Approximate values: calculated results with some random noise added.

Our approximate r2SCAN estimate of the lowest energy found relative to the nearest pair (charge +1, 4.37 Å apart) for the gallium-oxygen pair (Ga<sub>Al</sub>–O<sub>N</sub>) in w-AlN is about 0.10 eV.
If approximate r2SCAN is used for the fluorine-vacancy pair (F<sub>C</sub>–Va<sub>C</sub>) in 4H-SiC, the resulting lowest energy found relative to the nearest pair (charge +3, 4.35 Å apart) is 1.3 eV.
The approximate r2SCAN number for the lowest energy found relative to the nearest pair (charge -1, 4.7 Å apart) of Mg on Ga's site next to N on As's site in zinc-blende GaAs (F-43m) is 0.9 eV.
We report the approximate r2SCAN lowest energy found relative to the nearest pair (charge +3, 3.23 Å apart) for the scandium-vacancy pair (Sc<sub>Ga</sub>–Va<sub>N</sub>) in wurtzite GaN as about -0.34 eV.
The lowest energy found relative to the nearest pair (charge +1, 5.45 Å apart) that approximate r2SCAN assigns to the aluminum-selenium pair (Al<sub>Si</sub>–Se<sub>Si</sub>) in diamond cubic Si (Fd-3m) is about 1.2 eV.
Density functional theory with approximate r2SCAN puts the lowest energy found relative to the nearest pair (charge +2, 5.13 Å apart) for the hafnium-titanium pair (Hf<sub>In</sub>–Ti<sub>In</sub>) in bixbyite In<sub>2</sub>O<sub>3</sub> at 0.0 eV.
This section concerns Sn on Hf's site next to Zr on Hf's site in monoclinic HfO2 (P21/c), whose lowest energy found relative to the nearest pair (charge 0, 4.54 Å apart) in approximate r2SCAN is 0.0 eV.
For a system consisting of the gallium-indium pair (Ga<sub>Ge</sub>–In<sub>Ge</sub>) in diamond-cubic Ge, the approximate r2SCAN lowest energy found relative to the nearest pair (charge -2, 4.01 Å apart) is -0.3 eV.
Our approximate r2SCAN estimate of the lowest energy found relative to the nearest pair (charge +1, 4.56 Å apart) for the lithium-tin pair (Li<sub>Zn</sub>–Sn<sub>Zn</sub>) in wurtzite ZnO (P6<sub>3</sub>mc) is about 0.23 eV.
Question: For the aluminum-fluorine pair (Al<sub>Ga</sub>–F<sub>O</sub>) in InGaZnO<sub>4</sub> (P2/m, atomically ordered alloy), what is the lowest energy found relative to the nearest pair (charge +1, 4.78 Å apart) in approximate r2SCAN? Answer: 0.2 eV.
The approximate r2SCAN prediction for the lowest energy found relative to the nearest pair (charge -2, 4.19 Å apart) of N on O's site next to Y on Hf's site in HfZrO4 (Pc, an ordered alloy) is -0.18 eV.
Here the lowest energy found relative to the nearest pair (charge +1, 4.37 Å apart) for the nitrogen-vacancy pair (N<sub>O</sub>–Va<sub>O</sub>) in bixbyite In<sub>2</sub>O<sub>3</sub> is given by approximate r2SCAN as 0.8 eV.
The short answer is that the approximate r2SCAN lowest energy found relative to the nearest pair (charge +2, 4.03 Å apart) for Ga on In's site next to a vacancy of O in bixbyite In2O3 (Ia-3) is about 0.68 eV.
For the lowest energy found relative to the nearest pair (charge +1, 4.12 Å apart) of the nitrogen-vacancy pair (N<sub>O</sub>–Va<sub>O</sub>) in rutile SnO<sub>2</sub>, approximate r2SCAN yields about 0.6 eV.
